Estimates for ideal, clean interfaces

crystal	theory	remark	work of separation [J/m²]
ZnS(10-10) [P63mc] [4H polytype] with a RbHoSe2(0001) [R-3m] overlayer	ML-predicted r2SCAN+rVV10	-	0.2
ZrMo2(100) [Fd-3m] with a HoMg(110) [Pm-3m] overlayer	ML-predicted r2SCAN+rVV10	-	3.2
CuGaS2(101) [I-42d] with a Pt2B(10-10) [P63/mmc] overlayer	ML-predicted r2SCAN+rVV10	this method failed a lab check: work of separation	1.3
Tc(10-10) [P63/mmc] with a Ru(10-10) [P63/mmc] overlayer	ML-predicted r2SCAN+rVV10	-	6.6
P4/mmm MnIr(110) on R-3m B6O(01-12)	ML-predicted r2SCAN+rVV10	this method failed a lab check: work of separation	3.6
Fm-3m Pt(111) on Fm-3m Pb(111)	ML-predicted r2SCAN+rVV10	-	3
Ti-ended aluminium diboride-structured TiB2(0001)–Ta(110) interface	ML-predicted r2SCAN+rVV10	this method has passed no lab check, and failed one on pairs that react	5.2
Ge4As2Te7(0001) [R-3m] with a Fe2B(001) [I4/mcm] overlayer	ML-predicted r2SCAN+rVV10	this method failed a lab check: work of separation	1.5